LiC2S2O6F6 (No. 2); ML-r2SCAN+rVV10 and HSE06; static k value 3.62
IrTaSi (No. 62), (001) surface plane; ML-r2SCAN+rVV10; vacuum work function 4.57 eV
Bi2Tl2Te (No. 166); ML-DFT-r2SCAN; Drude plasma frequency 4.23 eV
Pd (111)/1L Bi2Se3 contact; ML-r2SCAN+rVV10; ideal work of separation (unrelaxed) 1.56 J/m²
Cu3Y2LaS6 (No. 1), sulfur vacancy, defect formation energy minimized over growth conditions; ML-r2SCAN with HSE06 band edges (remark: further charges may be stable); defect formation enthalpy with the Fermi energy at midgap 2.97 eV
Au2Pt2Sr5 (No. 64); ML-DFT-r2SCAN; Drude plasma frequency 2.12 eV
La-Al-Hf-O-N glass (cation ratio La:Al:Hf = 55:30:15, N/(N+O) = 0.48); ML-r2SCAN+rVV10 (remark: a learned potential made the glass); formation energy per atom (E_form) -2.54 eV atom⁻¹
Fe–Nb–Si–B glass (48 at.% Fe, 5 at.% Nb, 41 at.% Si and 6 at.% B); ML-DFT-r2SCAN (remark: a learned potential made the glass; the modulus is about 15% above a fully relaxed glass's); Young's modulus 176 GPa
Nb4O5 (100) (P42/nmc) deposited on Zn2SnO4 (010) (Imma) [spinel (110)]; ML-r2SCAN+rVV10 with HSE06 band edges (remark: this method failed a lab check); electron injection barrier 0.06 eV
LiRa2BiSe (P63/mmc); ML-DFT-HSE06; predicted band-gap energy 1.27 eV
In3Pt12Zr (No. 123); ML-DFT-r2SCAN; shear modulus 76 GPa
SnPt6Pd12 (No. 148); ML-DFT-r2SCAN; enthalpy of formation -0.11 eV atom⁻¹
TaSi2 (10-10) (P6422) deposited on CsPbBr3 (100) (Pm-3m); ML-r2SCAN+rVV10 with HSE06 band edges (remark: this method failed a lab check); electron injection barrier 0.39 eV
ScLu3S6 (No. 148), native lutetium interstitial; ML-DFT-HSE06 (remark: further charges may be stable); E(-/0) - E_VBM 3.29 eV
RuSn7O16 (No. 5); ML-DFT-r2SCAN; bulk modulus B0 209 GPa
NaYS2 (0001) (R-3m)/SrS2 (100) (I4/mcm) heterojunction; ML-r2SCAN+rVV10 with HSE06 band edges; valence band lineup (NaYS2 measured from SrS2) -0.91 eV